Learned estimates of DFT results for possibly hypothetical materials (not calculations)

- BiMgCs (P4/nmm), Cs diffusion via vacancies, ion charge: 2, path: the easiest: ML-HSE06 on a learned potential's paths diffusion energy barrier 0.51 eV